# Surrogate-model predictions for real and hypothetical materials

Formula & Functional & Remark & Dielectric constant κ (static) \\
\hline
Ti$_{17.4}$Zr$_{12.3}$La$_{4.4}$O$_{65.9}$ glass & ML-r²SCAN & a learned potential made the glass & 26.7 \\
tin-germanium-tellurium-sulfur glass (10 at.% Sn, 12 at.% Ge, 44 at.% Te and 34 at.% S) & ML-r²SCAN & a learned potential made the glass & 20.4 \\